Estimates, from a fitted model

For each compound: ML-estimated E_g [eV]; ML-estimated high-frequency permittivity; ML-estimated hardness H [GPa]; ML-estimated volume modulus [GPa]; ML-estimated melting point T_m [kelvin]
P312 GaGdTeO6 4.5, 3.7, 7.4, 147, 1836
Nd14Na3Te6O36 4.0, 4.0, 6.3, 100, 1770
K0.2Li0.8Si2N3 6.0, 3.9, 17.6, 173, 1794
Er0.01Ho1.99CdS4 (#227) 2.5, 5.3, 2.91, 74, 1795
LiBi(BrO3)4 4.0, 3.9, 2.20, 29.8, 620
Cs0.98K0.02F 9.8, 2.2, 0.422, 24.5, 954
Li7RbGe2O8 5.8, 2.7, 4.21, 65, 1340
Sb4Te3S3 0.74, 24, 0.84, 32.9, 835
Cs3.2K0.8PbCl6 4.2, 2.8, 0.50, 13.5, 860
KS0.95Se0.05 2.2, 3.0, 0.79, 19.6, 852
Ga0.25Al0.75BiTeO6 3.6, 4.6, 8.3, 141, 1396
Tl2PdC4O4 2.6, 4.1, 2.18, 20.7, 767
Au2HgCuNCl7 2.2, 4.2, 0.89, 15.8, 427
NdCrS1.7Se0.3O 1.1, 8, 5.5, 106, 1701
Li0.7K0.3Nb3O8 3.5, 4.7, 6.6, 107, 1595
Hf0.23Ti0.77Se2 0.10, 15, 1.53, 40.2, 1400
MgCu2GeSe4 1.6, 7.6, 2.78, 64, 1124
FeAsS0.9Se0.1 0.15, 21, 9.0, 123, 1389
SiPPt 0.9, 19, 10.8, 180, 1517
RbLiS0.98Se0.02O4 (#14) 7.2, 2.2, 1.71, 29.1, 955
NaSmEuS3 2.0, 5.0, 2.18, 46.6, 1651
Hg1.4Zn0.6GeSe4 1.5, 8, 1.72, 41.1, 1004
ZnCaO2 4.4, 3.7, 5.6, 115, 1925
Sm1.94Y0.06O3 4.9, 4.0, 7.6, 143, 2457
Ca2As0.86P1.14O7 5.8, 2.8, 5.4, 93, 1541
Sr6Os2ON6 0.49, 7.4, 6.2, 84, 1552
Ce0.99Dy0.01O2 3.2, 5.6, 8.7, 209, 2914
Cd2NiI2O2 (#139) 2.5, 5.0, 2.29, 34.7, 1127
BaLi4SO6 6.6, 2.7, 3.01, 60, 1279
VCo0.77Cu0.23S3 0.23, 17, 4.46, 90, 1222
Li2BaS4Si 4.2, 4.4, 2.89, 44.6, 1467
TlGa0.25Sb0.75Se2 1.1, 11, 0.58, 25.8, 769